Formula  Space group  System  Functional  Remark  Result
cubic In3P4Sc  P-43m  -  ML-DFT-r2SCAN  -  orientation-averaged linear expansion coefficient α(300 K) 4.0 ppm/°C
Li2SnBi6Te3Se9  C2  Te vacancy, in the growth that favours it most  ML-r2SCAN+rVV10 with HSE06 band edges  further charges may be stable  formation energy with the Fermi level at midgap 0.92 eV
tetragonal K2Te2Zn  P4_2/mcm  -  ML-r2SCAN+rVV10  -  predicted energy gap 2.10 eV
hexagonal Cu2In3Y3(11-20) surface  P-62m  -  ML-DFT-r2SCAN  -  E_vac − E_F 3.77 eV
La3AsNS  P21/m  -  ML-r2SCAN+rVV10  -  plasma energy 2.12 eV
tetragonal In2NbTi5  I4/mmm  -  ML-DFT-r2SCAN  -  plasma energy 2.53 eV
YSbS  P4/nmm  -  ML-rev-vdW-DF2  -  predicted energy gap 0.00 eV
orthorhombic Au2Se4SnSr  I222  aluminum replacing tin (Al(Sn)), under the most favorable growth conditions for the defect  ML-r2SCAN+rVV10 with HSE06 band edges  further charges may be stable  formation energy with the Fermi level at midgap -0.31 eV
cubic Cu3NbSe4(110) contacted by orthorhombic Pt3Ge2(001), lattice match 2  -  -  ML-r2SCAN+rVV10 with HSE06 band edges  this method failed a lab check  n-type Schottky barrier 1.13 eV
trigonal B2O8Si2V  P-3  -  ML-r2SCAN+U  -  CBM effective mass 6.5 m₀
tetragonal AsCa6Ga2  P4_2/mnm  calcium vacancy migration, path: the easiest  ML-r2SCAN on a learned potential's paths  -  migration barrier 0.43 eV
hexagonal Mg2Na3O6Sb  P6_3/m  -  ML-DFT-r2SCAN  -  CBM effective mass 0.42 m₀
Ta4V3WSi16  P222  -  ML-DFT-r2SCAN  -  ΔE_f -0.39 eV per atom
monoclinic As3BaZnZr  P2_1/m  -  ML-r2SCAN+rVV10, from the Fermi surface  -  average unscreened plasma frequency 2.42 eV
orthorhombic MgSe2TeZn2  Cmc2_1  -  ML-r2SCAN+rVV10  -  ε(0) 8.6
Heusler CrRu2Sn  -  -  ML-DFT-HSE06  -  predicted energy gap 0.21 eV
As42Ga12Te46 glass  -  -  ML-r2SCAN+D3  a learned potential made the glass  predicted band gap excluding tail states 1.07 eV
rhombohedral BiGd3MnO14Ti3  R-3m  gadolinium vacancy migration, ion charge: 2, path: the easiest  ML-r2SCAN on a learned potential's paths  -  migration barrier 3.40 eV
monoclinic CoF6Sr(22-3) surface  C2/m  from the bulk band edges  ML-r2SCAN+rVV10  -  ionization potential (IP) 9.19 eV
Si/ZnSe1−xTex (x = 0.0625) heterojunction grown on ZnS0.375Te0.625(110)  -  -  ML-HSE06+SOC  this method failed a lab check  valence band offset (Si relative to ZnSe0.9375Te0.0625) 0.80 eV
trigonal AlY4Zn7(11-20) surface  P-3  -  ML-DFT-r2SCAN  -  E_vac − E_F 3.73 eV
trigonal Ba2Cl9Cs3Ge  P-3m1  -  ML-r2SCAN+rVV10  -  CBM effective mass 1.06 m₀
a-HfSiO4/W3Ti interface  -  -  ML-DFT-r2SCAN  a learned potential made the glass  work of adhesion W_ad for rigid separation 2.27 J m-2
hexagonal BeBr6Ni3O22V2(0001) surface  P-6  from the bulk band edges  ML-DFT-HSE06  -  ionization potential (IP) 7.61 eV